Estimates for ideal, clean interfaces

When orthorhombic V3B4 (001) grown on half-Heusler YNiSb (110) is calculated with ML-predicted r2SCAN+rVV10 (remark: this method failed a lab check: work of separation), the ideal work of separation (W_sep) is 2.89 J m-2.
When cubic HfW2 (100) grown on rhombohedral LaCuO3 (01-12) is calculated with ML-predicted r2SCAN+rVV10, the ideal work of separation (W_sep) is 8.19 J m-2.
We ran ML-predicted r2SCAN+rVV10 on I-43d Th3P4(110) on R3m GeTe(11-20) and found that its ideal work of separation (W_sep) is 1.04 J m-2.
We ran ML-predicted r2SCAN+rVV10 on hexagonal WC (10-11) grown on orthorhombic CuSbS2 (001) (remark: this method failed a lab check: work of separation) and found that its ideal work of separation (W_sep) is 2.25 J m-2.
When marcasite-type CuSe2 (010) grown on orthorhombic Ag2SO4 (001) is calculated with ML-predicted r2SCAN+rVV10 (remark: this method failed a lab check: work of separation), the ideal work of separation (W_sep) is 0.73 J m-2.
When PbFCl-type CaHBr (001) grown on rhombohedral NaLuS2 (10-14) is calculated with ML-predicted r2SCAN+rVV10, the ideal work of separation (W_sep) is 0.49 J m-2.
When hexagonal Co (0001) grown on orthorhombic SiS2 (100) is calculated with ML-predicted r2SCAN+rVV10 (remark: this method failed a lab check: work of separation), the ideal work of separation (W_sep) is 1.3 J m-2.
When β-W (110) grown on cubic Ca3SnO (110) is calculated with ML-predicted r2SCAN+rVV10 (remark: this method failed a lab check: work of separation), the ideal work of separation (W_sep) is 2.43 J m-2.